Output of a DFT surrogate for real and hypothetical materials (not first-principles results):

According to ML-r²SCAN, a Zr5Ge3/β-Ga2O3(001) Schottky junction has an interfacial energy σ of -2.10 J m-2.

According to ML-r2SCAN+rVV10, SmV12Co3Sb2P4 [I4mm] has a shear elastic modulus of 88 GPa.

According to ML-r2SCAN+rVV10 with HSE06 band edges, GaAs(110) (F-43m)/LiI(110) (Fm-3m) has a hole barrier from GaAs into LiI of 1.70 eV.

At the ML-r²SCAN level, LaYRhNi [F-43m] shows a Drude plasma energy ħΩ_p of 5.11 eV.